Estimates from a network trained on simulations for real and hypothetical materials (not simulated directly):

We ran ML-HSE06+SOC on GaAs0.5625Sb0.4375/In0.9375Al0.0625As on AlAs0.375Sb0.625(001) (remark: this method failed a lab check) and found that its Ec(In0.9375Al0.0625As) - Ec(GaAs0.5625Sb0.4375) is -0.41 eV. We ran ML-HSE06+SOC on the In0.75Ga0.25As0.25Sb0.75/In0.75Ga0.25Sb heterojunction, coherently strained to (110)-oriented AlSb (remark: this method failed a lab check) and found that its Ec(In0.75Ga0.25Sb) - Ec(In0.75Ga0.25As0.25Sb0.75) is 0.29 eV. We ran ML-HSE06+SOC on the CdS0.25Se0.0625Te0.6875/Cd0.875Mg0.125Te heterojunction, coherently strained to (001)-oriented CdTe (remark: this method failed a lab check) and found that its Ec(Cd0.875Mg0.125Te) - Ec(CdS0.25Se0.0625Te0.6875) is 0.41 eV. When the In0.5Ga0.5As0.3125P0.6875/In0.0625Al0.3125Ga0.625As heterojunction, coherently strained to (001)-oriented InP is calculated with ML-HSE06+SOC (remark: this method failed a lab check), the Ec(In0.0625Al0.3125Ga0.625As) - Ec(In0.5Ga0.5As0.3125P0.6875) is 0.12 eV. We ran ML-HSE06+SOC on the In0.4375Ga0.5625As0.25P0.75/Si0.15625Ge0.84375 heterojunction, coherently strained to (001)-oriented GaAs (remark: this method failed a lab check) and found that its Ec(Si0.15625Ge0.84375) - Ec(In0.4375Ga0.5625As0.25P0.75) is -0.06 eV. We ran ML-HSE06+SOC on the In0.4375Ga0.5625As0.5625P0.4375/Si0.125Ge0.875 heterojunction, coherently strained to (110)-oriented Si0.875Ge0.125 (remark: this method failed a lab check) and found that its Ec(Si0.125Ge0.875) - Ec(In0.4375Ga0.5625As0.5625P0.4375) is 0.00 eV. When the In0.5625Ga0.4375As/Cd0.375Mg0.625S0.625Se0.125Te0.25 heterojunction, coherently strained to (001)-oriented AlP is calculated with ML-HSE06+SOC (remark: this method failed a lab check), the Ec(Cd0.375Mg0.625S0.625Se0.125Te0.25) - Ec(In0.5625Ga0.4375As) is 0.21 eV. We ran ML-HSE06+SOC on the Mg0.0625Zn0.9375O/In0.0625Al0.9375N heterojunction, coherently strained to (0001)-oriented GaN (remark: this method failed a lab check) and found that its Ec(In0.0625Al0.9375N) - Ec(Mg0.0625Zn0.9375O) is 1.28 eV. When the MgSe/Zn0.9375Mg0.0625Se0.25Te0.75 heterojunction, coherently strained to (001)-oriented GaSb is calculated with ML-HSE06+SOC (remark: this method failed a lab check), the Ec(Zn0.9375Mg0.0625Se0.25Te0.75) - Ec(MgSe) is -0.06 eV. We ran ML-HSE06+SOC on the In0.5625Ga0.4375As0.875P0.125/MgS0.125Se0.875 heterojunction, coherently strained to (110)-oriented InAs (remark: this method failed a lab check) and found that its Ec(MgS0.125Se0.875) - Ec(In0.5625Ga0.4375As0.875P0.125) is 1.20 eV. We ran ML-HSE06+SOC on the Si0.5Ge0.5/Si0.75Ge0.25 heterojunction, coherently strained to (110)-oriented InP (remark: this method failed a lab check) and found that its Ec(Si0.75Ge0.25) - Ec(Si0.5Ge0.5) is -0.07 eV. When the In0.0625Ga0.9375N/In0.1875Ga0.8125N heterojunction, coherently strained to (0001)-oriented GaN is calculated with ML-HSE06+SOC (remark: this method failed a lab check), the Ec(In0.1875Ga0.8125N) - Ec(In0.0625Ga0.9375N) is -0.35 eV. We ran ML-HSE06+SOC on the Si/Al0.25Ga0.75As heterojunction, coherently strained to (001)-oriented GaAs (remark: this method failed a lab check) and found that its Ec(Al0.25Ga0.75As) - Ec(Si) is 0.77 eV. When the In0.3125Al0.375Ga0.3125N/GaN heterojunction, coherently strained to (0001)-oriented AlN is calculated with ML-HSE06+SOC (remark: this method failed a lab check), the Ec(GaN) - Ec(In0.3125Al0.375Ga0.3125N) is 0.54 eV. When the Al0.125Ga0.875As0.75P0.25/GaAs0.9375P0.0625 heterojunction, coherently strained to (001)-oriented GaAs0.5625P0.4375 is calculated with ML-HSE06+SOC (remark: this method failed a lab check), the Ec(GaAs0.9375P0.0625) - Ec(Al0.125Ga0.875As0.75P0.25) is -0.16 eV. When Al0.25Ga0.75As0.6875P0.3125/In0.25Ga0.75As0.25Sb0.75 on In0.25Ga0.75As(110) is calculated with ML-HSE06+SOC (remark: this method failed a lab check), the Ec(In0.25Ga0.75As0.25Sb0.75) - Ec(Al0.25Ga0.75As0.6875P0.3125) is -0.12 eV. When Ge0.875Sn0.125/Si0.5Ge0.5 on Si0.0625Ge0.9375(110) is calculated with ML-HSE06+SOC (remark: this method failed a lab check), the Ec(Si0.5Ge0.5) - Ec(Ge0.875Sn0.125) is 0.08 eV. When AlAs0.125Sb0.875/AlAs0.75N0.25 on InAs(110) is calculated with ML-HSE06+SOC (remark: this method failed a lab check), the Ec(AlAs0.75N0.25) - Ec(AlAs0.125Sb0.875) is -0.67 eV. We ran ML-HSE06+SOC on GaAs0.5Sb0.5/In0.8125Al0.1875As on InP(001) (remark: this method failed a lab check) and found that its Ec(In0.8125Al0.1875As) - Ec(GaAs0.5Sb0.5) is -0.38 eV. We ran ML-HSE06+SOC on the ZnS0.8125Te0.1875/Hg0.3125Zn0.6875Se heterojunction, coherently strained to (001)-oriented GaAs (remark: this method failed a lab check) and found that its Ec(Hg0.3125Zn0.6875Se) - Ec(ZnS0.8125Te0.1875) is -0.90 eV. We ran ML-HSE06+SOC on In0.3125Al0.6875As/InP on GaSb(001) (remark: this method failed a lab check) and found that its Ec(InP) - Ec(In0.3125Al0.6875As) is -0.39 eV. We ran ML-HSE06+SOC on the In0.25Ga0.75As0.5625P0.4375/Al0.3125Ga0.6875Sb heterojunction, coherently strained to (001)-oriented GaSb (remark: this method failed a lab check) and found that its Ec(Al0.3125Ga0.6875Sb) - Ec(In0.25Ga0.75As0.5625P0.4375) is 0.93 eV. When Hg0.25Zn0.75S0.6875Se0.1875Te0.125/In0.625Al0.375P on Si0.875Sn0.125(001) is calculated with ML-HSE06+SOC (remark: this method failed a lab check), the Ec(In0.625Al0.375P) - Ec(Hg0.25Zn0.75S0.6875Se0.1875Te0.125) is 0.65 eV. When In0.25Ga0.75Sb/InAs on InP(001) is calculated with ML-HSE06+SOC (remark: this method failed a lab check), the Ec(InAs) - Ec(In0.25Ga0.75Sb) is -0.88 eV. When MgSe/Hg0.6875Mg0.3125Se on InP(001) is calculated with ML-HSE06+SOC (remark: this method failed a lab check), the Ec(Hg0.6875Mg0.3125Se) - Ec(MgSe) is -1.58 eV. When the Al0.875Ga0.125N/In0.0625Al0.75Ga0.1875N heterojunction, coherently strained to (10−10)-oriented InN is calculated with ML-HSE06+SOC (remark: this method failed a lab check), the Ec(In0.0625Al0.75Ga0.1875N) - Ec(Al0.875Ga0.125N) is -0.23 eV. We ran ML-HSE06+SOC on In0.5625Ga0.4375As0.0625Sb0.9375/Al0.9375Ga0.0625As0.0625Sb0.9375 on GaSb(001) (remark: this method failed a lab check) and found that its Ec(Al0.9375Ga0.0625As0.0625Sb0.9375) - Ec(In0.5625Ga0.4375As0.0625Sb0.9375) is 0.66 eV. When the InAs0.3125P0.6875/In0.0625Ga0.9375P0.0625Sb0.9375 heterojunction, coherently strained to (110)-oriented InP is calculated with ML-HSE06+SOC (remark: this method failed a lab check), the Ec(In0.0625Ga0.9375P0.0625Sb0.9375) - Ec(InAs0.3125P0.6875) is 0.48 eV. We ran ML-HSE06+SOC on GaSb/Hg0.3125Cd0.6875Se on InAs(110) (remark: this method failed a lab check) and found that its Ec(Hg0.3125Cd0.6875Se) - Ec(GaSb) is -0.97 eV. We ran ML-HSE06+SOC on the In0.4375Ga0.5625As/Al0.25Ga0.75As0.1875P0.8125 heterojunction, coherently strained to (001)-oriented GaAs (remark: this method failed a lab check) and found that its Ec(Al0.25Ga0.75As0.1875P0.8125) - Ec(In0.4375Ga0.5625As) is 0.41 eV. We ran ML-HSE06+SOC on the Si0.0625Ge0.9375/In0.125Ga0.875P heterojunction, coherently strained to (110)-oriented Ge (remark: this method failed a lab check) and found that its Ec(In0.125Ga0.875P) - Ec(Si0.0625Ge0.9375) is 0.24 eV. We ran ML-HSE06+SOC on In0.3125Ga0.6875As/In0.4375Al0.5625As0.875Sb0.125 on InP(001) (remark: this method failed a lab check) and found that its Ec(In0.4375Al0.5625As0.875Sb0.125) - Ec(In0.3125Ga0.6875As) is 0.55 eV.